Surrogate-model predictions

According to estimated HSE06, the Na_i defect as a nearest neighbour of Li on the Hf sublattice in polar orthorhombic HfO2 has a reaction energy gain for Li_Hf(0) + Na_i(+1) → Li_Hf–Na_i(+1) of 0.9 eV.
According to ML-estimated HSE06, a nearest-neighbor pair of a H_i interstitial and zinc substituting for carbon in diamond has a binding energy in the neutral charge state of 3.31 eV.
At the estimated HSE06 level, the 1NN complex of the Sc-on-In substitution with the Ta-on-In substitution in bixbyite In2O3 (space group Ia-3) shows a binding energy evaluated at the conduction band's bottom of 0.15 eV.
According to estimated HSE06, the In_Hf-Ta_Hf complex in hafnon, HfSiO4 has a complex binding energy for total charge +1 of 0.03 eV.
At the ML-r2SCAN level, the +2 state of diffusing Bi interstitials in CdTe (zinc-blende) shows an energy barrier for diffusion (excluding formation) of 0.97 eV.
According to estimated HSE06, La on the Al sublattice directly beside Ge substituting for Al in wurtzite AlN (space group P63mc) (remark: shallow levels aren't counted) has a thermodynamic charge transition level (+2/+1) from the valence band of 0.14 eV.
According to ML-HSE06, the nearest-neighbour configuration of one W atom in place of a host Ga atom and O occupying one As site in zinc-blende GaAs (space group F-43m) has an energy released by the reaction O_As(+1) + W_Ga(0) → O_As–W_Ga(+1) of 1.12 eV.
According to ML-predicted HSE06, a complex of Ti at a Ge site and a Co_i interstitial in quartz-type GeO2 has a binding energy (positive if they attract) (Fermi level at mid-gap) of 0.14 eV.
At the estimated HSE06 level, the 1NN complex of a single O interstitial with a single Li atom replacing Si in 4H-SiC shows a binding energy evaluated at mid-gap of 1.87 eV.
At the ML-estimated HSE06 level, C in place of one N atom paired with a P_N substitution in beta-Si3N4 shows a binding energy (positive if they attract) (Fermi level at the valence band's top) of 0.77 eV.
At the surrogate HSE06 level, the Se_O-K_i complex in monoclinic ZrO2 (space group P21/c) (remark: shallow levels aren't counted) shows a thermodynamic charge transition level (+1/-1) from the valence band of 5.01 eV.
According to ML-estimated HSE06, As on N's site next to Sr on Ga's site in wurtzite GaN has an association energy for As_N(+1) + Sr_Ga(+1) → As_N–Sr_Ga(+2) of 0.91 eV.
According to ML-HSE06, F on O's site next to interstitial O in α-quartz SiO2 has a neutral binding energy of 4.67 eV.
According to ML-estimated HSE06, one Be atom in place of a host B atom next to substitutional As on the B site in bulk hexagonal BN has a binding energy evaluated at mid-gap of 1.36 eV.
At the surrogate HSE06 level, the nearest-neighbour configuration of Fe on the Mo sublattice and one Ge atom in place of a host Mo atom in 2H-MoS2 (space group P63/mmc) shows a stabilization energy of the pair in Fe_Mo(0) + Ge_Mo(-2) → Fe_Mo–Ge_Mo(-2) of -0.14 eV.
At the ML-HSE06 level, the La_Al-F_i complex in α-Al2O3 (space group R-3c) shows a binding energy for La_Al(0) + F_i(-1) → La_Al–F_i(-1) of 0.66 eV.
At the estimated HSE06 level, Ge occupying one Zr site immediately neighbouring S occupying one O site in Hf0.5Zr0.5O2 in hafnia's polar orthorhombic form, with Hf and Zr in alternate (001) planes (remark: shallow levels aren't counted) shows a (+4/+2) level measured from the valence band maximum of 1.8 eV.
At the ML-estimated HSE06 level, interstitial lithium paired with a sodium atom at an interstitial site in orthorhombic Si2N2O (remark: shallow levels aren't counted) shows a E(+2/0) − E_VBM of 3.93 eV.
At the surrogate HSE06 level, a nearest-neighbor pair of a Be_i interstitial and a Sn atom occupying a Ge site in germanium (remark: shallow levels aren't counted) shows a +2/0 charge-state transition energy above the VBM of 0.33 eV.
At the ML-estimated r2SCAN level, H on interstitial sites, q = -1 in crystalline InGaZnO4, with Ga and Zn ordered in rows shows a migration enthalpy of 0.91 eV.
At the ML-estimated HSE06 level, Se on the P sublattice and substitutional Te on the P site on neighbouring sites in ZB InP shows a neutral-state association energy of -0.32 eV.
According to ML-estimated r2SCAN, diffusing Ge interstitials carrying total charge 0 in LaAlO3 (rhombohedral) has a migration barrier of 0.92 eV.
At the surrogate HSE06 level, Fe(i)(+2) in ZnO (wurtzite) shows a migration enthalpy of 0.9 eV.
According to surrogate HSE06, a complex of the Ca_Zr substitutional defect and one Sn atom in place of a host Si atom at nearest-neighbour separation in ZrSiO4 (space group I41/amd) has a binding energy (positive if they attract) (Ca_Zr(-2) + Sn_Si(0) → Ca_Zr–Sn_Si(-2)) of 0.06 eV.
At the ML-predicted HSE06 level, the first-neighbour pair formed by substitutional Ti on the W site and one H atom in an interstitial position in 2H-WS2 (space group P63/mmc) shows a neutral complex dissociation energy of 1.79 eV.
According to ML-HSE06, the Zn_La-Fe_i complex in hexagonal La2O3 (remark: shallow levels aren't counted) has a E(+1/0) − E_VBM of 2.78 eV.
At the ML-predicted HSE06 level, Pd substituting for Si paired with a Pd_Si substitution in Si-I (remark: shallow levels aren't counted) shows an energy of the +1/0 transition above the valence band top of 0.27 eV.
According to ML-estimated r2SCAN, Cl_int [+1] in MgO (rock-salt) has a long-range migration barrier of 1.47 eV.
According to ML-r2SCAN, Ti migration by the vacancy mechanism in ZnSe (space group F-43m) (zinc-blende, on Zn's site, paired with a vacancy of Zn, charge 0) has an energy barrier for diffusion (excluding formation) of 1.55 eV.
According to ML-HSE06, a complex of a single Ga atom replacing O and the Na_Ti substitutional defect at nearest-neighbour separation in rutile TiO2 (space group P42/mnm) has a binding energy (positive if they attract) (Ga_O(+5) + Na_Ti(-3) → Ga_O–Na_Ti(+2)) of 1.5 eV.
According to surrogate r2SCAN, substitutional Sb on the Be sublattice diffusing with a Be vacancy [+1] in BeO (wurtzite) has a migration barrier of 2.85 eV.
According to surrogate HSE06, the As_O-Si_Y complex in bixbyite Y2O3 (remark: shallow levels aren't counted) has a location of ε(+6/+4) above the valence band edge of 0.8 eV.